Machine-learning estimates for real and hypothetical materials

Crystal  Method  Interfacial distance [Å]
Ce(111) on MgTiO3(10−14) (ilmenite structure)  ML-r2SCAN+rVV10  1.46
B-terminated TiB2(0001)/CuPd(110) interface  ML-r2SCAN+rVV10  1.87
W2C(101)/K(110) interface  ML-r2SCAN+rVV10  2.36
Ir(001) on Hf-ended HfB2(0001) (aluminium diboride structure)  ML-r2SCAN+rVV10  2.24
Zr(0001) on Nb-ended NbB2(0001) (aluminium diboride structure)  ML-r2SCAN+rVV10  2.54
ZnF2(110)/Ni(001) interface  ML-r2SCAN+rVV10  1.74
Pt3Sn(111) on Ti-ended Ti2SC(0001) (211 MAX structure)  ML-r2SCAN+rVV10  2.26
Ti-terminated Ti5Si3(0001)/AgMg(110) interface  ML-r2SCAN+rVV10  1.68
Ru(0001) on NaTaO3(010) (orthorhombic perovskite structure)  ML-r2SCAN+rVV10  2.21
Co(0001) on Mo-ended MoC(0001) (tungsten carbide structure)  ML-r2SCAN+rVV10  2.21
SrO(110)/Tl(0001) interface  ML-r2SCAN+rVV10  2.68
CoAl(110) on Sb2O3(100) (valentinite structure)  ML-r2SCAN+rVV10  2.18
Li2O(111)/Al3Sc(111) interface  ML-r2SCAN+rVV10  2.53
PtSi(210)/Au(001) interface  ML-r2SCAN+rVV10  1.63
HfSiO4(101)/Mo(110) interface  ML-r2SCAN+rVV10  2.14
YB6(111)/Ni(111) interface  ML-r2SCAN+rVV10  1.54